{"formula": "GeO4ZnZr", "sg": "#62", "case": "at a temperature of 300 K", "xc": "ML-r²SCAN+U", "percentage share of four-phonon interactions in the scattering of heat-conducting phonons": 13.8}
{"formula": "LaBTeO6", "sg": "P312", "case": "at 300 K", "xc": "ML-r²SCAN+U", "percentage share of four-phonon interactions in the scattering of heat-conducting phonons": 5.23}
{"formula": "BaFeO4", "sg": "#2", "case": "at a temperature of 300 K", "xc": "ML-r²SCAN", "percentage share of four-phonon interactions in the scattering of heat-conducting phonons": 19.4}
{"formula": "B4BeO7", "sg": "#31", "case": "at a temperature of 300 K", "xc": "ML-r²SCAN", "percentage share of four-phonon interactions in the scattering of heat-conducting phonons": 2.22}
{"formula": "Ag2ZnGeSe4", "sg": "I-4", "case": "at 300 K", "xc": "ML-r²SCAN+rVV10", "percentage share of four-phonon interactions in the scattering of heat-conducting phonons": 33.4}
{"formula": "CaCo3Fe3O8Sr", "sg": "#143", "case": "at a temperature of 300 K", "xc": "ML-r²SCAN", "percentage share of four-phonon interactions in the scattering of heat-conducting phonons": 11.1}
{"formula": "Ag2LiS4Sb", "sg": "#121", "case": "at a temperature of 300 K", "xc": "ML-r²SCAN", "percentage share of four-phonon interactions in the scattering of heat-conducting phonons": 34.6}
{"formula": "Ba3S2Se", "sg": "#164", "case": "at a temperature of 300 K", "xc": "ML-r²SCAN+rVV10", "percentage share of four-phonon interactions in the scattering of heat-conducting phonons": 8.9}
{"formula": "Lu2Sn2B8Sb4Se3S2", "sg": "C2/c", "case": "at 300 K", "xc": "ML-r²SCAN+rVV10", "percentage share of four-phonon interactions in the scattering of heat-conducting phonons": 8.2}
{"formula": "MgV3O(PO4)3", "sg": "P21/m", "case": "at 300 K", "xc": "ML-r²SCAN+U", "percentage share of four-phonon interactions in the scattering of heat-conducting phonons": 12.2}
{"formula": "Cd3Te2S", "sg": "Cc", "case": "at 300 K", "xc": "ML-r²SCAN+rVV10", "percentage share of four-phonon interactions in the scattering of heat-conducting phonons": 27.4}
{"formula": "Bi2O4Pt", "sg": "#130", "case": "at a temperature of 300 K", "xc": "ML-r²SCAN", "percentage share of four-phonon interactions in the scattering of heat-conducting phonons": 6.2}
{"formula": "BiSiSe3", "sg": "P-31m", "case": "at 300 K", "xc": "ML-r²SCAN+rVV10", "percentage share of four-phonon interactions in the scattering of heat-conducting phonons": 7.0}
{"formula": "Ba2CaMnOS3", "sg": "#9", "case": "at a temperature of 300 K", "xc": "ML-r²SCAN", "percentage share of four-phonon interactions in the scattering of heat-conducting phonons": 8.8}
{"formula": "As2Ca4S", "sg": "#227", "case": "at a temperature of 300 K", "xc": "ML-r²SCAN+rVV10", "percentage share of four-phonon interactions in the scattering of heat-conducting phonons": 4.61}
{"formula": "BiO8V2Y", "sg": "#119", "case": "at a temperature of 300 K", "xc": "ML-r²SCAN", "percentage share of four-phonon interactions in the scattering of heat-conducting phonons": 11.7}
{"formula": "InSiTe3", "sg": "#162", "case": "at a temperature of 300 K", "xc": "ML-r²SCAN+rVV10", "percentage share of four-phonon interactions in the scattering of heat-conducting phonons": 6.5}
{"formula": "Sr2AlGeN", "sg": "P21/m", "case": "at 300 K", "xc": "ML-r²SCAN", "percentage share of four-phonon interactions in the scattering of heat-conducting phonons": 6.4}
{"formula": "As2BaCaLi2", "sg": "#164", "case": "at a temperature of 300 K", "xc": "ML-r²SCAN+rVV10", "percentage share of four-phonon interactions in the scattering of heat-conducting phonons": 13.8}
{"formula": "α-hafnium nitride iodide", "case": "at a temperature of 300 K", "xc": "ML-r²SCAN+rVV10", "percentage share of four-phonon interactions in the scattering of heat-conducting phonons": 14.7}
{"formula": "BaSr3O4", "sg": "C2", "case": "at 300 K", "xc": "ML-r²SCAN+rVV10", "percentage share of four-phonon interactions in the scattering of heat-conducting phonons": 7.9}
{"formula": "In3Lu5O12", "sg": "#24", "case": "at a temperature of 300 K", "xc": "ML-r²SCAN", "percentage share of four-phonon interactions in the scattering of heat-conducting phonons": 2.64}
{"formula": "As4Mn2O14Sr", "sg": "#2", "case": "at a temperature of 300 K", "xc": "ML-r²SCAN+U", "percentage share of four-phonon interactions in the scattering of heat-conducting phonons": 15.8}
{"formula": "Ca3Hf2N6Sn", "sg": "#2", "case": "at a temperature of 300 K", "xc": "ML-r²SCAN", "percentage share of four-phonon interactions in the scattering of heat-conducting phonons": 7.3}